Surrogate-model predictions

Task: estimate the ML-predicted r²SCAN+rVV10 result for Imma BaAg2(112) on Fm-3m Th(111).
Answer: separation work 1.64 J/m²